ML-r2SCAN+rVV10 with HSE06 band edges gives tetragonal Ba3In2O6 (001) covered by cubic Fe3Si (110) (remark: this method failed a lab check) an electron Schottky barrier of -0.30 eV. ML-r2SCAN+rVV10 with HSE06 band edges predicts that rhombohedral BaSiF6 (11-20) covered by cubic ZrN (100) (remark: this method failed a lab check) has an electron Schottky barrier of 2.18 eV. ML-r2SCAN+rVV10 with HSE06 band edges predicts that Fd-3m LiGa(110) on F-43m AlSb(111)B (remark: this method failed a lab check) has an electron Schottky barrier of 0.99 eV. ML-r2SCAN+rVV10 with HSE06 band edges predicts that cubic Y3Al5O12 (100) covered by cubic TiC (100) (remark: this method failed a lab check) has an electron Schottky barrier of 2.53 eV. ML-r2SCAN+rVV10 with HSE06 band edges gives Cmcm TiSi2(010) on Cmcm Ta3N5(001) (remark: this method failed a lab check) an electron Schottky barrier of 0.14 eV. ML-r2SCAN+rVV10 with HSE06 band edges gives orthorhombic Cu2MgSiS4 (110) covered by cubic Ag (110) (remark: this method failed a lab check) an electron Schottky barrier of 1.71 eV. ML-r2SCAN+rVV10 with HSE06 band edges predicts that orthorhombic Bi2TeO6 (110) covered by cubic SrHg (111) (remark: this method failed a lab check) has an electron Schottky barrier of 0.02 eV. ML-r2SCAN+rVV10 with HSE06 band edges gives tetragonal Ag2ZnSnS4 (001) covered by cubic Ni (111) (remark: this method failed a lab check) an electron Schottky barrier of 0.32 eV. ML-r2SCAN+rVV10 with HSE06 band edges predicts that cubic ErNiSb (110) covered by cubic ScPt3 (100) (remark: this method failed a lab check; 4f levels left out) has an electron Schottky barrier of 0.25 eV. ML-r2SCAN+rVV10 with HSE06 band edges gives Fm-3m Pt(100) on Pnnm InS(100) (remark: this method failed a lab check) an electron Schottky barrier of 0.33 eV. ML-r2SCAN+rVV10 with HSE06 band edges gives I4/mmm Y2BiO2(001) on F-43m BN(110) (remark: this method failed a lab check) an electron Schottky barrier of 2.61 eV. ML-r2SCAN+rVV10 with HSE06 band edges gives P63/mmc Ti(0001) on F-43m SiC(110) (remark: this method failed a lab check) an electron Schottky barrier of 0.44 eV.